# Surrogate-model predictions for materials that may not exist

- monoclinic La₄Ni₃ (Cm, No. 8): ML-r2SCAN meta-GGA resistivity at 300 K 180 μΩ cm
- hexagonal Sc₂Ti₅HgSb₃PdN (P6₃/mcm, No. 193): ML-r2SCAN meta-GGA resistivity at 300 K 110 μΩ cm
- Co3Cu (R-3m): ML-DFT (PBEsol) resistivity at 300 K 3.38 μΩ cm
- SrHf3Sc8Au12 (Cmmm): ML-r2SCAN meta-GGA resistivity at 300 K 47 μΩ cm
- Sc4NbN5 (Immm): ML-r2SCAN meta-GGA resistivity at 300 K 44.9 μΩ cm
- Pr3Zn11 (Immm): ML-r2SCAN meta-GGA resistivity at 300 K 61 μΩ cm
- Zr4NbN4 (I4/m): ML-DFT (PBEsol) resistivity at 300 K 35.5 μΩ cm
- GaTi3N4 (P3m1): ML-r2SCAN meta-GGA resistivity at 300 K 61 μΩ cm
- rhombohedral Sc₂NRh (R3̄m, No. 166): ML-r2SCAN meta-GGA resistivity at 300 K 18.7 μΩ cm
- LaAl4In4Fe4 (I4/mmm): ML-r2SCAN meta-GGA resistivity at 300 K 49 μΩ cm
- Eu3Bi4S9 (Pnma): ML-r2SCAN meta-GGA resistivity at 300 K 133 μΩ cm
- orthorhombic NiAl₃ (Pnma, No. 62): ML-r2SCAN meta-GGA resistivity at 300 K 12.8 μΩ cm